LaPdCuZn [R3m]; ML-DFT (r2SCAN); reflectance at 550 nm: 52 %
Ca3NiZn3 [C2/m]; ML-DFT (r2SCAN); reflectance at 550 nm: 64 %
Ca₄Y₂Hf₃Cu₁₅Si₆Ag₆ [P4̄m2]; ML-DFT (r2SCAN); reflectance at 550 nm: 51 %
La3Ni3Bi4 [I-43d]; ML-DFT (r2SCAN); reflectance at 550 nm: 44 %
Zn₁₁HfMg [C2/m]; ML-DFT (r2SCAN); reflectance at 550 nm: 63 %
Hf₂Y₃LaN₆ [Immm]; ML-DFT (r2SCAN); reflectance at 550 nm: 7 %
RhGaSrAs [Amm2]; ML-DFT (r2SCAN); reflectance at 550 nm: 46 %
La4ZrTeSe2 [Imma]; ML-r²SCAN+rVV10; reflectance at 550 nm: 37 %
Ir2ZnAl2 [P-3m1]; ML-DFT (r2SCAN); reflectance at 550 nm: 54 %
Ba4ZrSiRh2S6O6 [P3m1]; ML-DFT (r2SCAN); reflectance at 550 nm: 21 %
Ag₂La₂Ba [Cmc2₁]; ML-r²SCAN+rVV10; reflectance at 550 nm: 59 %
Cu₃YSi [P4mm]; ML-DFT (r2SCAN); reflectance at 550 nm: 59 %
AlPt₄Ac₂La [R3̄m]; ML-DFT (r2SCAN); reflectance at 550 nm: 48 %
PdZr₂As [P2₁/m]; ML-DFT (r2SCAN); reflectance at 550 nm: 44 %
BGe₂Si [C2/m]; ML-DFT (r2SCAN); reflectance at 550 nm: 41 %
Rh₄AgY [F4̄3m]; ML-DFT (r2SCAN); reflectance at 550 nm: 67 %